Predictions of a model fitted to DFT

We ran ML-HSE06 + SOC on the interface of In0.5625Ga0.4375As with In0.9375Al0.0625As on GaSb(001) (remark: this method failed a lab check) and found that its valence band discontinuity ΔEv (positive if higher in In0.5625Ga0.4375As) is 0.16 eV.
When the Cu host with Au solute at T = 800 K is calculated with ML-DFT-r2SCAN, the Gibbs free energy of grain boundary segregation is -0.32 eV.